Predictions of a model fitted to DFT for possibly hypothetical materials (not simulated directly)

MnCoNaTlO3 (space group P2_1/c)
functional: ML-DFT (r2SCAN)
lead of parallel spins over the best other order: -131 meV per magnetic atom